ZnCrO4 (C2/m)
functional: ML-r2SCAN meta-GGA
estimated least direct gap slope with log volume: 1.9 eV

CrTlGeSe3 (#11)
functional: ML-r²SCAN+rVV10
mean field temperature: 244 K

BaBeO2 (Cmce), at 300 K
functional: ML-r²SCAN+rVV10
lattice thermal conductivity in 100 nm grains: 2.8 W/(m K)

IrAuTe2 (#166)
functional: ML-r²SCAN+SOC
r2SCAN gap with the coupling: 0.2 eV

Co6TmGe4(001) slab (#99)
functional: ML-r2SCAN meta-GGA
tensile surface stress averaged over directions: 1.2 N/m

Hg9Cd3Mg4S16 (#31)
functional: ML-HSE06 hybrid DFT
estimated least direct gap: 1.5 eV

Zr7CoCu7Pd8Rh9 (R-3m)
functional: ML-r2SCAN meta-GGA
resistivity times mean free path: 23 ×10⁻¹⁶ Ω m²

C3H5N2NaO4Se (#14)
functional: ML-r²SCAN+rVV10
longitudinal sound speed: 4.1 km/s